Estimated by a model fitted to DFT

compound & space group & system & method & remark & result \\
\hline
polar orthorhombic HfO2 & Pca21 & interstitial Li and a single Li interstitial on neighbouring sites & ML-HSE06 & shallow levels aren't counted & transition level above valence band (0/-2) 5.65 eV \\
4H-SiC & P63mc & In on C's site next to a vacancy of Si & ML-predicted HSE06 & - & stabilization energy of the pair in In_C(0) + v_Si(0) → In_C–v_Si(0) 4.87 eV \\